Compound	Symmetry	Case	Theory	Remark	Result
orthorhombic Cl8 I1 Rb5 Te4 U2	Immm	neutral Rb vacancy, Rb-rich chemical potentials	ML-r2SCAN+rVV10	-	E_f 3.67 eV
Sb	R-3m	dilute In solute	ML-r2SCAN+rVV10	-	E_sol relative to the pure solute element 0.12 eV
amorphous Si82Y13Ta5 oxide	-	-	ML-HSE06	a learned potential made the glass	predicted gap with tail states 5.76 eV
(001) orthorhombic Ag2 Au1 Zn3 surface	Fmmm	-	ML-PBEsol	-	work function 4.43 eV
CdSe0.4375S0.5625/Ga0.375In0.625As heterostructure grown on ZnTe(001)	-	-	ML-HSE06 + spin-orbit coupling	this method failed a lab check	CBM of In0.625Ga0.375As relative to CdS0.5625Se0.4375 -0.27 eV
(102) tetragonal Cr4 Mn1 Ta5 surface	P4/mmm	-	an ML model of the study of adsorption in HSE06+D4 (starting from r2SCAN's structures)	-	O adsorption energy (HSE06+D4) -2.82 eV
monoclinic Co1 Fe1 La8 Rh2 Ru4	P2/m	-	ML-r2SCAN	-	Drude plasma energy ħΩ_p 2.50 eV
bilayer VRuSe4	-	-	ML-r2SCAN+rVV10	this method failed a lab check	work of separation 0.376 J m-2
(010) triclinic B1 Ge1 O5 P1 surface	P-1	-	ML-r2SCAN	-	NH3 adsorption energy (r2SCAN) -0.98 eV
SnCeO(PO4)	P-1	(001) surface, from the bulk band edges	ML-HSE06	-	valence band maximum below the vacuum level 5.73 eV
film of Au(111) on SiSe2(010)	-	-	ML-r2SCAN+rVV10	this method failed a lab check	work of separation 0.40 J m-2
Cu(001) on Mo-ended Mo3Si(110) (A15 structure)	-	-	ML-r2SCAN+rVV10	this method failed a lab check	work of separation 3.82 J m-2
Sn11GeSe24	Pmmm	-	ML-HSE06	-	ion-clamped dielectric constant 8.6
P4/nmm SrHCl(001) on F-43m CdTe(110)	-	-	ML-r2SCAN+rVV10	this method failed a lab check	work of separation 0.20 J m-2
trigonal Ir2 Mg2 Ti1	P-3m1	-	ML-r2SCAN	-	Drude plasma energy ħΩ_p 4.50 eV
glassy Al–Ti–Nb–O (24.1 at.% Al, 7.3 at.% Ti, 5.1 at.% Nb and 63.5 at.% O)	-	-	ML-r2SCAN	a learned potential made the glass	static relative permittivity 13.8
monoclinic C1 Cs1 O3	P2_1/c	-	ML-r2SCAN	-	direction-averaged coefficient of linear thermal expansion (CLTE) at 300 K 25.6 10⁻⁶/K
orthorhombic Ta1 V1 W6	Cmmm	-	ML-r2SCAN	-	room-temperature resistivity 4.9 micro-ohm cm
BaCdO2	Fdd2	-	ML-r2SCAN and HSE06	-	ion-clamped dielectric constant 3.90
monoclinic Ca2UO5 (dicalcium uranate)	P2_1/c	-	ML-r2SCAN	-	predicted VBM–CBM gap 2.38 eV
orthorhombic Ag1 Mg1 P1 S4	Pna2_1	Ag vacancy	ML-r2SCAN with HSE06 band edges	further charges may be stable	trap level E_t − E_v (+/0) 0.26 eV
BaPtAl2	Cmcm	(130) surface	an ML model of the study of adsorption in HSE06 (starting from r2SCAN's structures)	-	energy of hydrogen adsorption with the Heyd–Scuseria–Ernzerhof (HSE06) functional -0.53 eV
CsGdMgI6	Ama2	-	ML-r2SCAN+U+rVV10	-	hole effective mass 1.89 m_0
B in Mo at 400 K	-	-	ML-r2SCAN	-	grain boundary segregation free energy -2.96 eV